Predictions of a model fitted to DFT for known or invented materials

At the ML-r²SCAN on a learned potential's paths level, silver vacancy (V_Ag) diffusion in AgLaSe2 (space group I-42d, #122) (ion charge: 1, path: the easiest) shows a migration barrier of 0.4 eV. According to ML-r²SCAN+rVV10 on a learned potential's paths, interstitial indium (In_i) diffusion in InLa7Sb8 (space group F-43m, #216) (ion charge: 3, path: the easiest) has a migration barrier of 0.8 eV. According to ML-r²SCAN on a learned potential's paths, interstitial silicon (Si_i) diffusion in MnSi2 (space group I4/mmm, #139) (path: the easiest) has a migration barrier of 0.6 eV. At the ML-r²SCAN+rVV10 on a learned potential's paths level, tin vacancy (V_Sn) diffusion in Sn (space group R-3m, #166) (path: the easiest) shows a migration barrier of 0.1 eV.